* Hf2GeS2 (space group No. 166): ML-r2SCAN+rVV10 interconnect figure of merit ρλ 35.2 ×10⁻¹⁶ Ω m²